Neural-network predictions for materials that may not exist

Formula & Space group & Case & Method & Result \\
\hline
Ca-Pd compound Ca$_{2}$Pd$_{3}$ & R-3m & (0001) surface & ML-DFT-r2SCAN & surface energy per unit area 0.75 J m⁻² \\
Zr$_{6}$MnCr$_{2}$Fe$_{3}$Rh$_{4}$ & P31m & - & ML-DFT-HSE06 & estimated electronic band gap 0.00 eV \\
cubic PbSe(110)/cubic BaSnO$_{3}$(110) heterostructure, coincidence cell 2 & - & - & ML-r²SCAN+rVV10 with HSE06 band edges & hole barrier from PbSe into BaSnO$_{3}$ 2.71 eV \\
Cr$_{2}$MnGaN (chromium manganese gallium nitride) & P4/mmm & - & ML-DFT-r2SCAN & E$_{form}$ -0.35 eV/atom \\
Rb$_{3}$LiPb$_{2}$O$_{6}$ (rubidium lithium lead oxide) & C2/m & - & ML-DFT-r2SCAN & electron effective mass m* 0.42 m0 \\
Fe$_{6}$Pt$_{4}$C (iron platinum carbide) & P4/m & (120) surface & ML-DFT-r2SCAN & WF 4.70 eV \\
ErCo4Al8 & I4/mmm & - & ML-DFT-r2SCAN & unscreened plasma frequency 3.50 eV \\
Ca$_{3}$SeO$_{6}$ & R-3 & (12-32) surface & ML-DFT-r2SCAN & valence band maximum below the vacuum level 4.69 eV \\